{"compound": "Se3Y2", "space_group": "Fddd", "system": "N substituting for Se (N(Se))", "method": "ML-r2SCAN+rVV10 with HSE06 band edges", "remark": "further charges may be stable", "acceptor ionization energy (0/-1) [eV]": 0.22}
{"compound": "O7Sc2Ti2", "space_group": "C2/m", "system": "H interstitial (H(i))", "method": "ML-DD-RSH-CAM", "remark": "further charges may be stable", "acceptor ionization energy (0/-1) [eV]": 5.64}
{"compound": "MgO6Ra2Te", "space_group": "P-3c1", "system": "Ti substituting for Mg (Ti(Mg))", "method": "ML-r2SCAN with HSE06 band edges", "remark": "further charges may be stable", "acceptor ionization energy (0/-1) [eV]": 3.93}
{"compound": "InGaO3", "space_group": "P63/mmc", "system": "Mg on Ga's site", "method": "ML-r2SCAN with HSE06 band edges", "remark": "further charges may be stable", "acceptor ionization energy (0/-1) [eV]": 1.11}
{"compound": "O4ScTa", "space_group": "Pnc2", "system": "N substituting for O (N(O))", "method": "ML-r2SCAN with HSE06 band edges", "remark": "further charges may be stable", "acceptor ionization energy (0/-1) [eV]": 2.01}
{"compound": "Ga5O12Sm3 garnet", "system": "Zn substituting for Sm (Zn(Sm))", "method": "ML-r2SCAN with HSE06 band edges", "remark": "further charges may be stable; 4f levels left out", "acceptor ionization energy (0/-1) [eV]": 1.41}
{"compound": "Rb2S2", "space_group": "P-62m", "system": "N on S's site", "method": "ML-r2SCAN+rVV10 with HSE06 band edges", "remark": "further charges may be stable", "acceptor ionization energy (0/-1) [eV]": 2.38}
{"compound": "BaBiKO4", "space_group": "I4mm", "system": "Bi-on-Ba antisite defect (Bi(Ba))", "method": "ML-r2SCAN with HSE06 band edges", "remark": "further charges may be stable", "acceptor ionization energy (0/-1) [eV]": 2.07}
{"compound": "B3KO6Sr", "space_group": "C222_1", "system": "Dy substituting for K (Dy(K))", "method": "ML-r2SCAN with HSE06 band edges", "remark": "further charges may be stable; 4f levels left out", "acceptor ionization energy (0/-1) [eV]": 5.74}
{"compound": "Ba3As14", "space_group": "P21/c", "system": "S on As's site", "method": "ML-DD-RSH-CAM", "remark": "further charges may be stable", "acceptor ionization energy (0/-1) [eV]": 1.40}
{"compound": "Ba8Al10O5(BO3)12", "space_group": "P-1", "system": "Ca on Ba's site", "method": "ML-r2SCAN with HSE06 band edges", "remark": "further charges may be stable", "acceptor ionization energy (0/-1) [eV]": 6.12}
{"compound": "Hg2SSe", "space_group": "P-4m2", "system": "vacant S site (Vac(S))", "method": "ML-DD-RSH-CAM", "remark": "further charges may be stable", "acceptor ionization energy (0/-1) [eV]": 0.65}
{"compound": "CdErKTe3", "space_group": "Cmcm", "system": "Zn substituting for Er (Zn(Er))", "method": "ML-DD-RSH-CAM", "remark": "further charges may be stable; 4f levels left out", "acceptor ionization energy (0/-1) [eV]": 0.37}
{"compound": "B10As9P3Ir2", "space_group": "C2", "system": "Nb on B's site", "method": "ML-HSE06", "remark": "further charges may be stable", "acceptor ionization energy (0/-1) [eV]": 1.15}
{"compound": "walstromite (BaCa2O9Si3)", "system": "Al substituting for Si (Al(Si))", "method": "ML-HSE06", "remark": "further charges may be stable", "acceptor ionization energy (0/-1) [eV]": 1.04}
{"compound": "GeS2", "space_group": "Fdd2", "system": "Ba substituting for S (Ba(S))", "method": "ML-r2SCAN+rVV10 with HSE06 band edges", "remark": "further charges may be stable", "acceptor ionization energy (0/-1) [eV]": 2.54}
{"compound": "P14SnZn", "space_group": "Pnma", "system": "Ge substituting for P (Ge(P))", "method": "ML-r2SCAN with HSE06 band edges", "remark": "further charges may be stable", "acceptor ionization energy (0/-1) [eV]": 0.54}
{"compound": "Nd6CO7", "space_group": "P312", "system": "interstitial O", "method": "ML-r2SCAN with HSE06 band edges", "remark": "further charges may be stable; 4f levels left out", "acceptor ionization energy (0/-1) [eV]": 0.65}
{"compound": "Ag3TaS4", "space_group": "P-43m", "system": "S vacancy", "method": "ML-HSE06", "remark": "further charges may be stable", "acceptor ionization energy (0/-1) [eV]": 2.73}
{"compound": "LiTlThSe3", "space_group": "Cmcm", "system": "Li on Th's site", "method": "ML-r2SCAN with HSE06 band edges", "remark": "further charges may be stable", "acceptor ionization energy (0/-1) [eV]": 0.39}
{"compound": "BeCd3Te4", "space_group": "I-42m", "system": "Rh substituting for Cd (Rh(Cd))", "method": "ML-r2SCAN+rVV10 with HSE06 band edges", "remark": "further charges may be stable", "acceptor ionization energy (0/-1) [eV]": 1.12}
{"compound": "Sr2LaSc3Te2Se6", "space_group": "P63/m", "system": "Sr on Se's site", "method": "ML-HSE06", "remark": "further charges may be stable", "acceptor ionization energy (0/-1) [eV]": 1.62}
{"compound": "KMg4P3", "space_group": "P6_3/m", "system": "C substituting for P (C(P))", "method": "ML-HSE06", "remark": "further charges may be stable", "acceptor ionization energy (0/-1) [eV]": 0.59}
{"compound": "BaCu2Te2", "space_group": "Pnma", "system": "vacant Ba site (Vac(Ba))", "method": "ML-HSE06", "remark": "further charges may be stable", "acceptor ionization energy (0/-1) [eV]": 0.03}